At the ML-r²SCAN level, Mg6Rh5Pt (space group No. 65) shows a reflectance at a wavelength of 450 nm of 54 %.
At the ML-r²SCAN level, ordered Ba0.5Sr0.5Mg2 (space group No. 216) shows a reflectance at a wavelength of 450 nm of 51 %.
At the ML-r2SCAN+rVV10 level, Ca4NS (space group No. 10) shows a reflectance at a wavelength of 450 nm of 16 %.
According to ML-r²SCAN, Ir9CuSn2 (space group No. 123) has a reflectance at a wavelength of 450 nm of 62 %.
At the ML-r²SCAN level, Zr2Ni9As (space group No. 123) shows a reflectance at a wavelength of 450 nm of 56 %.
According to ML-r²SCAN, Ni2NbSi (space group No. 123) has a reflectance at a wavelength of 450 nm of 49 %.
According to ML-r²SCAN, AcAl3FeSn2Bi2 (space group C2/m) has a reflectance at a wavelength of 450 nm of 61 %.
At the ML-r²SCAN level, Ge3Te3Pd2Rh (space group Pca21) shows a reflectance at a wavelength of 450 nm of 56 %.
At the ML-r²SCAN level, Sn3InGa8 (space group No. 156) shows a reflectance at a wavelength of 450 nm of 86 %.
According to ML-r²SCAN, MgNbZnRe (space group F-43m) has a reflectance at a wavelength of 450 nm of 57 %.
According to ML-r²SCAN, Al2TiGa (space group P4/mmm) has a reflectance at a wavelength of 450 nm of 49 %.
According to ML-r²SCAN, V3RuIn2 (space group No. 65) has a reflectance at a wavelength of 450 nm of 55 %.
According to ML-r²SCAN, Sc2HfPt3 (space group No. 71) has a reflectance at a wavelength of 450 nm of 41 %.
At the ML-r²SCAN level, Cr3MnRh12 (space group No. 123) shows a reflectance at a wavelength of 450 nm of 68 %.
According to ML-r²SCAN, Mn3AlSn2 (space group No. 65) has a reflectance at a wavelength of 450 nm of 51 %.
At the ML-r²SCAN level, Si3GeAsPd4Au3 (space group P3m1) shows a reflectance at a wavelength of 450 nm of 52 %.
According to ML-r²SCAN, Pd8Co2Si (space group No. 12) has a reflectance at a wavelength of 450 nm of 58 %.
According to ML-r²SCAN, ScZrCl6 (space group No. 225) has a reflectance at a wavelength of 450 nm of 10 %.
At the ML-r²SCAN level, Sc8Ni2Au (space group No. 62) shows a reflectance at a wavelength of 450 nm of 47 %.
At the ML-r²SCAN level, Fe8Ga2B (space group No. 217) shows a reflectance at a wavelength of 450 nm of 51 %.
According to ML-r²SCAN, La7Ag5 (space group C2/m) has a reflectance at a wavelength of 450 nm of 55 %.
At the ML-r²SCAN level, Ta6FeCoGeBiAs2 (space group No. 156) shows a reflectance at a wavelength of 450 nm of 49 %.
At the ML-r²SCAN level, Mg3Pd2Al18 (space group Fd-3m) shows a reflectance at a wavelength of 450 nm of 76 %.
According to ML-r2SCAN+rVV10, Ag2CdGeTe2Se2 (space group No. 42) has a reflectance at a wavelength of 450 nm of 27 %.